Machine-learning estimates for known or invented materials (not calculations).

We ran ML-r2SCAN+rVV10 with HSE06 band edges on Se_W in Lu2WSeS4 (P-1) (under the most favorable growth conditions for the defect) (remark: further charges may be stable) and found that its formation energy with Fermi level in mid gap is 2.95 eV.
When V_Ag[0] in Pt4Ag (I4/mmm) (in the silver-rich limit) is calculated with ML-r2SCAN, the formation energy is 0.81 eV.